Rough figures, taken from calculations and perturbed at random

HfO2 [Pca21], Ti on Hf's site next to interstitial H
functional: approximate DFT-HSE06
binding energy of the complex for Ti$_{\mathrm{Hf}}$ (q = 0) + H$_{\mathrm{i}}$ (q = +1) -> (Ti$_{\mathrm{Hf}}$-H$_{\mathrm{i}}$) (q = +1) (> 0 is attractive): 0.22 eV

α-quartz SiO2 [P3221], interstitial H next to interstitial O
functional: approximate DFT-HSE06
(-1/0) charge transition level above the VBM: 3.12 eV